At the ML-r2SCAN level, KCo4P3 [P4/mmm] shows a wavelength (dip in reflectance) of 448 nm.
At the ML-r2SCAN level, Sc3NbFe4 [P4/mmm] shows a wavelength (dip in reflectance) of 470 nm.
At the ML-r2SCAN level, InBi2Te3Pd2 [P-1] shows a wavelength (dip in reflectance) of 539 nm.
At the ML-r2SCAN level, LaIrPt [Imma] shows a wavelength (dip in reflectance) of 449 nm.
At the ML-r2SCAN level, PdPtGa4 [I4/mcm] shows a wavelength (dip in reflectance) of 445 nm.
At the ML-r2SCAN level, V7Te24Ir3Au2 [Cm] shows a wavelength (dip in reflectance) of 569 nm.
According to ML-r2SCAN, HoRuIn4 [Pmma] has a wavelength (dip in reflectance) of 441 nm.
According to ML-r2SCAN, CrNi14Ga [P4/mmm] has a wavelength (dip in reflectance) of 484 nm.
At the ML-r2SCAN level, Sc3Rh2Ga3 [Cmcm] shows a wavelength (dip in reflectance) of 526 nm.
According to ML-r2SCAN, Ba3MgAl2 [P4/mmm] has a wavelength (dip in reflectance) of 642 nm.
According to ML-r2SCAN, Ba6Ga2CoCu9 [Fmmm] has a wavelength (dip in reflectance) of 451 nm.
At the ML-r2SCAN level, Tb2PO2 [I4/mmm] shows a wavelength (dip in reflectance) of 500 nm.